crystal & space group & method & shear modulus [GPa] \\
\hline
La₂NiSe & Cmcm, orthorhombic & ML-r2SCAN & 23.8 \\
BaMgMo₃O₈ & P6₃mc, hexagonal & ML-r²SCAN+U & 45.5 \\